Surrogate-model predictions

Compound & Method & Remark & Work of separation (WoS) [J/m^2] \\
\hline
CsCl-type VTc(110) on a cubic Cu3Au(111) substrate & estimated r2SCAN+rVV10 & - & 3.72 \\
Cmce Ga(001) on R-3m RbLaS2(0001) & estimated r2SCAN+rVV10 & this method failed a lab check: work of separation & 0.29 \\
hexagonal Hf(10-11) on an orthorhombic K2S3(110) substrate & estimated r2SCAN+rVV10 & this method failed a lab check: work of separation & 2.77 \\
Fd-3m C(110) on Cmc21 Si2N2O(110) & estimated r2SCAN+rVV10 & - & 2.68 \\
rhombohedral Bi(01-12) on a hexagonal Zn(0001) substrate & estimated r2SCAN+rVV10 & - & 0.8 \\
cubic Fe(100) on a cubic Co2MnSi(211) substrate & estimated r2SCAN+rVV10 & - & 4.26 \\
rhombohedral RbLaO2(0001) on a rhombohedral CdCl2(0001) substrate & estimated r2SCAN+rVV10 & - & 0.2 \\
hexagonal Mg(10-11) on a tetragonal PtS(112) substrate & estimated r2SCAN+rVV10 & this method failed a lab check: work of separation & 2.66 \\
CsCl-type TiRe(111) on a tetragonal Ni3P(110) substrate & estimated r2SCAN+rVV10 & - & 4.53 \\
Fm-3m Cu(100) on I-42m V3S(100) & estimated r2SCAN+rVV10 & - & 3.03 \\
cubic KMgF3(110) on a cubic Li2Te(111) substrate & estimated r2SCAN+rVV10 & - & 0.56 \\
P63/mmc Nb2AlC(0001) on Fm-3m Al(110) & estimated r2SCAN+rVV10 & - & 3.71 \\
Fm-3m TbN(100) on Cmc21 Bi2GeO5(100) & estimated r2SCAN+rVV10 & - & 1.49 \\
R-3 CaSnO3(01-12) on Pm-3m ScF3(100) & estimated r2SCAN+rVV10 & - & 1.51 \\
cubic Ir(111) on a β-Mn-type Mo3Al2C(100) substrate & estimated r2SCAN+rVV10 & - & 4.75 \\
Pbcn FeAl3Si2(110) on P63/mcm Y5Ge3(10-10) & estimated r2SCAN+rVV10 & - & 2.5 \\
I4/mmm NbGa3(101) on P4/mmm CoPt(100) & estimated r2SCAN+rVV10 & - & 3.92 \\
cubic PbS(111) on a rhombohedral RbLaSe2(11-20) substrate & estimated r2SCAN+rVV10 & - & 0.51 \\
rhombohedral Bi(0001) on a tetragonal TiGa3(101) substrate & estimated r2SCAN+rVV10 & - & 1.04 \\
hexagonal NbB2(10-11) on a tetragonal CdZnTe2(100) [zincblende (110)] substrate & estimated r2SCAN+rVV10 & this method failed a lab check: work of separation & 0.93 \\
trigonal HfTe2(0001) on a monoclinic Ba2TiO4(10-1) substrate & estimated r2SCAN+rVV10 & this method failed a lab check: work of separation & 0.46 \\
C2/m In2Ge2O7(110) on P-3m1 SrMg2N2(0001) & estimated r2SCAN+rVV10 & - & 1.7 \\
chalcopyrite CaGeN2(110) on a tetragonal Bi2O2Te(101) substrate & estimated r2SCAN+rVV10 & - & 0.84 \\
hexagonal Tm(0001) on a hexagonal Sr(10-10) substrate & estimated r2SCAN+rVV10 & - & 1.42 \\